Properties predicted by machine learning for real and hypothetical materials.

| Formula | Theory | Remark | Result |
|---|---|---|---|
| Al0.6875Ga0.3125Sb/ZnTe on InP(001) | ML-HSE06+SOC | this method failed a lab check | band offset VBM(Al0.6875Ga0.3125Sb) − VBM(ZnTe) 0.59 eV |
| CdTe/CdS0.125Se0.125Te0.75 on CdTe(001) | ML-HSE06+SOC | this method failed a lab check | band offset VBM(CdTe) − VBM(CdS0.125Se0.125Te0.75) 0.05 eV |
| ZnS0.4375Te0.5625/In0.125Al0.875As on Hg0.1875Mg0.8125Se(001) | ML-HSE06+SOC | this method failed a lab check | band offset VBM(ZnS0.4375Te0.5625) − VBM(In0.125Al0.875As) -0.04 eV |
| In0.1875Al0.125Ga0.6875As/AlAs0.4375Sb0.5625 on In0.875Al0.125As(001) | ML-HSE06+SOC | this method failed a lab check | band offset VBM(In0.1875Al0.125Ga0.6875As) − VBM(AlAs0.4375Sb0.5625) 0.17 eV |
| In0.3125Ga0.6875As0.125Sb0.875/Hg0.625Cd0.375S0.25Se0.75 on InAs(110) | ML-HSE06+SOC | this method failed a lab check | band offset VBM(In0.3125Ga0.6875As0.125Sb0.875) − VBM(Hg0.625Cd0.375S0.25Se0.75) 1.01 eV |
| In0.1875Ga0.8125As/Zn0.625Mg0.375Se0.25Te0.75 on ZnS0.5Te0.5(110) | ML-HSE06+SOC | this method failed a lab check | band offset VBM(In0.1875Ga0.8125As) − VBM(Zn0.625Mg0.375Se0.25Te0.75) 0.19 eV |
| CdTe/CdSe0.3125Te0.6875 on CdTe(001) | ML-HSE06+SOC | this method failed a lab check | band offset VBM(CdTe) − VBM(CdSe0.3125Te0.6875) 0.07 eV |
| In0.1875Ga0.8125As0.25Sb0.75/Al0.3125Ga0.6875Sb on CdSe0.875Te0.125(001) | ML-HSE06+SOC | this method failed a lab check | band offset VBM(In0.1875Ga0.8125As0.25Sb0.75) − VBM(Al0.3125Ga0.6875Sb) 0.08 eV |
| In0.1875Ga0.8125P/Al0.4375Ga0.5625As on GaAs(001) | ML-HSE06+SOC | this method failed a lab check | band offset VBM(In0.1875Ga0.8125P) − VBM(Al0.4375Ga0.5625As) -0.11 eV |
| Al0.8125Ga0.1875N/In0.0625Al0.9375N on In0.3125Al0.6875N(0001) | ML-HSE06+SOC | this method failed a lab check | band offset VBM(Al0.8125Ga0.1875N) − VBM(In0.0625Al0.9375N) 0.12 eV |
| In0.375Ga0.625As0.375Sb0.625/In0.4375Al0.5Ga0.0625As on GaSb(001) | ML-HSE06+SOC | this method failed a lab check | band offset VBM(In0.375Ga0.625As0.375Sb0.625) − VBM(In0.4375Al0.5Ga0.0625As) 0.52 eV |
| InAs0.9375Sb0.0625/In0.625Ga0.375As on GaSb(001) | ML-HSE06+SOC | this method failed a lab check | band offset VBM(InAs0.9375Sb0.0625) − VBM(In0.625Ga0.375As) -0.06 eV |
| Zn0.25Cd0.75S0.3125Te0.6875/MgS0.4375Te0.5625 on GaSb(110) | ML-HSE06+SOC | this method failed a lab check | band offset VBM(Zn0.25Cd0.75S0.3125Te0.6875) − VBM(MgS0.4375Te0.5625) 0.69 eV |
| ZnTe/Hg0.0625Zn0.9375Se on AlSb(001) | ML-HSE06+SOC | this method failed a lab check | band offset VBM(ZnTe) − VBM(Hg0.0625Zn0.9375Se) 0.42 eV |
| In0.6875Al0.3125Sb/In0.5Al0.5Sb on In0.25Al0.75Sb(001) | ML-HSE06+SOC | this method failed a lab check | band offset VBM(In0.6875Al0.3125Sb) − VBM(In0.5Al0.5Sb) 0.15 eV |
| Zn0.25Cd0.75Se/Hg0.375Zn0.3125Mg0.3125S0.875Te0.125 on InP(110) | ML-HSE06+SOC | this method failed a lab check | band offset VBM(Zn0.25Cd0.75Se) − VBM(Hg0.375Zn0.3125Mg0.3125S0.875Te0.125) 0.11 eV |